Approximate values from a learned model (not first-principles results).

When a zinc(10-10)/Zn3Mo2O9(10-2) Schottky contact is calculated with ML-r²SCAN+rVV10 with HSE06 band edges (remark: this method failed a lab check), the Schottky barrier Φn is 1.24 eV.
When NiAl(110) on Sr-ended SrVO3(001) (cubic perovskite structure) is calculated with ML-r²SCAN+rVV10 (remark: this method failed a lab check), the interfacial cleavage energy is 1.11 J m-2.
When strontium pyroniobate (010) on top of strontium pyrotantalate (010) is calculated with ML-r²SCAN+rVV10 with HSE06 band edges, the valence band lineup (Sr2Nb2O7 measured from Sr2Ta2O7) is -0.15 eV.
We ran ML-r²SCAN+rVV10 with HSE06 band edges on a scandium diboride (10-11)/hafnium germanate (001) Schottky contact (remark: this method failed a lab check) and found that its Schottky barrier Φn is 1.53 eV.